These calculated values have been blurred a little, so none is exact

Within approximate HSE06, a complex of N at an O site and a H_i interstitial in polar orthorhombic HfO2 is found to have a thermodynamic +2/0 level above the valence band of 1.36 eV.